These calculated values have been blurred a little, so none is exact

crystal, space group, system, method, remark, result
monoclinic ZrO2, P21/c, F on O's site next to Ga on Zr's site, approximate HSE06, -, E(0/2−) - E_VBM 5.2 eV
HfZrO4, Pc, "N on O's site next to Ti on Hf's site, an ordered alloy", approximate HSE06, -, E(3+/+) - E_VBM 2.24 eV
InGaZnO4, P2/m, "Mg on Zn's site next to interstitial O, an ordered alloy", approximate HSE06, -, E(2+/+) - E_VBM -0.27 eV
aluminum nitride (AlN), -, Ge-Ge pair (Ge_Al–Ge_Al), approximate HSE06, the host may rearrange around Ge_Al–Ge_Al(-2), E(0/2−) - E_VBM 5.1 eV
calcium fluoride (CaF2), "Fm-3m, cubic", La-H pair (La_Ca–H_i), approximate HSE06, La_Ca–H_i(+2) is lower with its parts further apart, E(2+/0) - E_VBM 5.05 eV
m-hafnium oxide, -, Ti-vacancy pair (Ti_Hf–V_O), approximate HSE06, -, E(−/2−) - E_VBM 5.88 eV
gallium arsenide (GaAs), -, Cu-Ga pair (Cu_Ga–Ga_As), approximate HSE06, Cu_Ga–Ga_As can rearrange into a lower defect, E(0/−) - E_VBM 0.25 eV
rutile TiO2, P42/mnm, Ga on Ti's site next to Mg on Ti's site, approximate HSE06, sensitive to the host's soft mode; the host may rearrange around Ga_Ti–Mg_Ti(+2); Ga_Ti–Mg_Ti(0) may not be converged, E(2+/0) - E_VBM 0.33 eV
hafnium silicate (HfSiO4), "I4_1/amd, tetragonal", Si-Ti pair (Si_Hf–Ti_Hf), approximate HSE06, -, E(0/−) - E_VBM 3.56 eV
c-indium oxide, -, N-H pair (N_O–H_i), approximate HSE06, -, E(3+/0) - E_VBM 1.64 eV
wurtzite GaN, P63mc, Si on Ga's site next to interstitial N, approximate HSE06, -, E(2+/+) - E_VBM 0.82 eV
zircon-type ZrSiO4, -, La-P pair (La_Zr–P_Si), approximate HSE06, -, E(0/2−) - E_VBM 5.52 eV
silicon (Si), -, Bi-vacancy pair (Bi_Si–V_Si), approximate HSE06, at or just beyond a band edge in HSE06, E(−/2−) - E_VBM 1.89 eV
4H-silicon carbide, "P6_3mc, hexagonal", P-C pair (P_Si–C_i), approximate HSE06, -, E(0/−) - E_VBM 2 eV
α-alumina, "R-3c, rhombohedral", Cu interstitial defect, approximate HSE06, -, E(3+/2+) - E_VBM 0.99 eV
c-boron arsenide, -, As-As pair (As_B–As_B), approximate HSE06, -, E(2+/+) - E_VBM 0.58 eV
zinc oxide (ZnO), -, Ag-N pair (Ag_Zn–N_O), approximate HSE06, -, E(3+/2+) - E_VBM 0.08 eV
zinc-blende boron nitride, -, Mg-vacancy pair (Mg_B–V_B), approximate HSE06, Mg_B–v_B(-4) may not be converged; Mg_B–v_B can rearrange into a lower defect, E(3−/4−) - E_VBM 4.96 eV
quartz (silica), "P3_221, trigonal", Hf-vacancy pair (Hf_Si–V_O), approximate HSE06, -, E(0/−) - E_VBM 6.88 eV
β-silicon nitride, -, Si vacancy, approximate HSE06, v_Si(-4) may not be converged; v_Si can rearrange into a lower defect, E(3−/4−) - E_VBM 3.65 eV
2H-tungsten disulfide, -, C-Re pair (C_S–Re_W), approximate HSE06, at or just beyond a band edge in HSE06, E(+/0) - E_VBM -0.04 eV
beta-gallium oxide, -, C-Ti pair (C_O–Ti_Ga), approximate HSE06, -, E(+/−) - E_VBM 3.93 eV
2H-molybdenum disulfide, -, Re-Se pair (Re_Mo–Se_S), approximate HSE06, -, E(0/−) - E_VBM 1.11 eV
hexagonal lanthanum oxide, "P-3m1, trigonal", N-Sr pair (N_O–Sr_La), approximate HSE06, -, E(−/2−) - E_VBM 2.57 eV